Predictions of a model fitted to DFT for possibly hypothetical materials (not calculations)

Within ML-HSE, Sr2TmTaO6 (Imm2) (remark: 4f levels left out) is found to have an estimated band gap of 5.19 eV.